{"compound": "tetragonal Ca4BeO5", "space_group": "P-42_1m", "method": "ML-r2SCAN", "net magnetic moment [μB per atom]": 0.00}
{"compound": "tetragonal CdGa2S4", "space_group": "I-4", "method": "ML-r2SCAN", "largest harvesting figure [GPa]": 0.9}
{"compound": "trigonal Ta3N2", "space_group": "P321", "method": "ML-r2SCAN", "density [g/cm³]": 15}
{"compound": "orthorhombic SrBeOSe", "space_group": "Pnma", "method": "ML-r2SCAN", "electron mass (along c) [m_e]": 0.5}
{"compound": "orthorhombic Cu2TaO4F", "space_group": "Pma2", "method": "ML-r2SCAN", "density [g/cm³]": 6.8}
{"compound": "cubic Ba2U6Pt", "space_group": "Fm-3m", "method": "ML-r2SCAN", "spin polarisation at Fermi level [%]": 14}
{"compound": "triclinic C10H18O4", "space_group": "P-1", "method": "ML-r2SCAN+rVV10 shifted to the HSE06 gap", "refractive index at long wavelengths": 1.58}
{"compound": "Ag3BiBBrCl8", "space_group": "I4/mmm", "method": "ML-r2SCAN+rVV10", "hole density of states mass [m_e]": 4}
{"compound": "orthorhombic La2OTe2", "space_group": "Cmc2_1", "method": "ML-r2SCAN+rVV10 shifted to the HSE06 gap", "onset of direct absorption at 1 per μm [eV]": 2.2}
{"compound": "rhombohedral Ba7Zr(BO3)6", "space_group": "R-3", "method": "ML-r2SCAN", "highest longitudinal phonon frequency at gamma [cm-1]": 1338}
{"compound": "rhombohedral Li2TaSbO6", "space_group": "R3", "method": "ML-r2SCAN shifted to the HSE06 gap", "refractive index at 589 nm (across c)": 2.0}
{"compound": "rhombohedral Sr6ScCr(BO3)6", "space_group": "R-3", "method": "ML-r2SCAN+U shifted to the HSE06 gap", "efficiency of an ideal solar cell 0.5 μm thick by direct absorption [%]": 0}